Approximate values from a learned model for possibly hypothetical materials (not calculations):

Crystal, Symmetry, Method, ρ [g/cc]
Y₄Ni₂Si₂₁, Ama2, ML-r²SCAN, 3.7
Zr₃TiIn₄Si₆Te₂, P2₁/m, ML-r²SCAN+rVV10, 6.0